## Lu2In7N9 in R-3
ML-r2SCAN, quasi-harmonic to first order results
αV/3 at 300 K (r2SCAN): 7 ppm/°C

## GaSi in Pm-3m, no. 221
ML-r2SCAN, quasi-harmonic to first order results
αV/3 at 300 K (r2SCAN): 21 ppm/°C

## Sc3Ni8Ag in R3m, no. 160
ML-r2SCAN, quasi-harmonic to first order results
αV/3 at 300 K (r2SCAN): 11 ppm/°C

## Sc4TaN5 in Immm, no. 71
ML-r2SCAN meta-GGA results
average linear thermal expansion coefficient at 300 K: 8 ppm/°C

## Y4Ni4Sb7P in Pm, no. 6
ML-r2SCAN meta-GGA results
average linear thermal expansion coefficient at 300 K: 13 ppm/°C

## Y3Co2Ni3As6N in I-4m2
ML-r2SCAN, quasi-harmonic to first order results
αV/3 at 300 K (r2SCAN): 12 ppm/°C

## YNO4 in I41/amd
ML-r2SCAN, quasi-harmonic to first order results
αV/3 at 300 K (r2SCAN): 8 ppm/°C

## Sc7GaW2N12 in Cc, no. 9
ML-r2SCAN meta-GGA results
average linear thermal expansion coefficient at 300 K: 6 ppm/°C

## Ti3Pt2O in P4132, no. 213
ML-r2SCAN, quasi-harmonic to first order results
αV/3 at 300 K (r2SCAN): 9 ppm/°C

## Ta3BN2 in Cmcm, no. 63
ML-r2SCAN, quasi-harmonic to first order results
αV/3 at 300 K (r2SCAN): 5 ppm/°C

## Sr3Rh(MoN)3 in F222, no. 22
ML-r2SCAN meta-GGA results
average linear thermal expansion coefficient at 300 K: 8 ppm/°C

## NaNbBa2 in P63/mmc, no. 194
ML-r2SCAN meta-GGA results
average linear thermal expansion coefficient at 300 K: 22 ppm/°C

## TiGe2Pb4S4O26 in Pmmn, no. 59
ML-r2SCAN, quasi-harmonic to first order results
αV/3 at 300 K (r2SCAN): 8 ppm/°C

## Ho7HfCu7P16 in F-43m, no. 216
ML-r2SCAN meta-GGA results
average linear thermal expansion coefficient at 300 K: 12 ppm/°C

## Al8Ir2Pd7 in Cmmm, no. 65
ML-r2SCAN, quasi-harmonic to first order results
αV/3 at 300 K (r2SCAN): 11 ppm/°C

## Ta2Fe4RuSi in P4/mmm, no. 123
ML-r2SCAN+rVV10, quasi-harmonic to first order results
αV/3 at 300 K (r2SCAN): 6 ppm/°C